Estimates for ideal, clean interfaces

crystal	theory	remark	ideal work of separation [J/m^2]
rhombohedral GeSb2Te4(0001) on top of rhombohedral Bi2Te3(0001)	ML-r2SCAN+rVV10	-	0.32
cubic VN(100) on top of hexagonal ScTe(10-11)	ML-r2SCAN+rVV10	-	1.4
cubic InSb(100) on top of orthorhombic Na2PtO2(010)	ML-r2SCAN+rVV10	-	0.76
Ti-terminated Ti2AlC(0001)/Co(0001) interface	ML-r2SCAN+rVV10	this method has passed no lab check, and failed one on pairs that react	4.83
Pb-terminated PbTiO3(100)/Y(0001) interface	ML-r2SCAN+rVV10	this method failed a lab check: a work of adhesion's change between two substrates	1.86
hexagonal Nb3Te4(10-10) on top of orthorhombic YAlO3(001)	ML-r2SCAN+rVV10	this method failed a lab check: work of separation	1.08
Fm-3m Fe3Si(110) on Fd-3m HfW2(100)	ML-r2SCAN+rVV10	-	4.34
α-Pt2Si(101) on top of trigonal Zr5Te6(10-10)	ML-r2SCAN+rVV10	-	1.88
K(110) on W2C(111) (ζ-Fe2N structure)	ML-r2SCAN+rVV10	this method has passed no lab check, and failed one on pairs that react	1.08
Na(110) on Ta2O5(110) (B-type pentoxide structure)	ML-r2SCAN+rVV10	this method failed a lab check: a work of adhesion's change between two substrates	1.26
hexagonal ZnO(10-10) on top of cubic RbCl(100)	ML-r2SCAN+rVV10	-	0.45
I222 Ag2BaSnS4(001) on P2/c ScTaO4(010)	ML-r2SCAN+rVV10	-	0.64
cubic VN(100) on top of hcp Lu(0001)	ML-r2SCAN+rVV10	-	3.15
cubic LaPb3(111) on top of hexagonal Co(0001)	ML-r2SCAN+rVV10	-	2.5
Ta2O5(110)/Pd(001) interface	ML-r2SCAN+rVV10	this method failed a lab check: a work of adhesion's change between two substrates	1.27
P6/mmm ThNi2(10-10) on Fm-3m Rh2P(111)	ML-r2SCAN+rVV10	-	3.4
P6/mmm LaGa2(10-12) on C2/c Li3TaO4(001)	ML-r2SCAN+rVV10	this method failed a lab check: work of separation	1.11
fcc Ni(100) on top of fcc Au(110)	ML-r2SCAN+rVV10	-	3.17
LiF(110)/Ag(001) interface	ML-r2SCAN+rVV10	this method failed a lab check: a work of adhesion's change between two substrates	0.47
CoAl(110) on RuB2(210) (ruthenium diboride structure)	ML-r2SCAN+rVV10	this method has passed no lab check, and failed one on pairs that react	3.7
BaO-terminated BaSnO3(001)/W(110) interface	ML-r2SCAN+rVV10	this method failed a lab check: a work of adhesion's change between two substrates	1.22
P63/mcm Hf5Si3(0001) on P42/mnm MgF2(100)	ML-r2SCAN+rVV10	this method failed a lab check: work of separation	0.8
rhombohedral MgPdF6(11-20) on top of orthorhombic BiF3(010)	ML-r2SCAN+rVV10	-	0.64
tetragonal SnO2(110) on top of cubic SrTiO3(110)	ML-r2SCAN+rVV10	-	1.18
cubic Pd3Sn(111) on top of trigonal SrZn2P2(0001)	ML-r2SCAN+rVV10	this method failed a lab check: work of separation	1.45
R-3m KErTe2(0001) on Pnma YScO3(001)	ML-r2SCAN+rVV10	-	0.38
fcc Au(100) on top of β-Mo2N(001)	ML-r2SCAN+rVV10	-	2.96
Pm-3m NiAl(110) on Pm-3m Pd3Sn(110)	ML-r2SCAN+rVV10	-	3.46
cubic VN(100) on top of orthorhombic BaB2Se6(001)	ML-r2SCAN+rVV10	this method failed a lab check: work of separation	0.55
zinc-blende BeTe(110) on top of spinel ZnCr2O4(110)	ML-r2SCAN+rVV10	-	1.7
fcc Al(110) on top of tetragonal CoPt(001)	ML-r2SCAN+rVV10	-	4.97
D03 Fe3Al(100) on top of orthorhombic PtGeSe(010)	ML-r2SCAN+rVV10	this method failed a lab check: work of separation	2.37